## monoclinic Cd3Te2I2 (C2/c, monoclinic)
ML-r2SCAN+rVV10 results
volume: 36.5 Å³/atom

## tetragonal sodium barium uranium oxide Na2BaU2O7 (I4/mmm, tetragonal)
ML-r2SCAN+U+rVV10 results
mean sound speed: 2.97 km/s

## C2/c Ta2O5(100) on F-43m ZnS(110)
ML-r2SCAN+rVV10 results
interface dipole: -0.23 eV

## tetragonal Sb2PdO4 (P4/ncc, tetragonal)
ML-HSE06 results
density: 6.10 g/cm³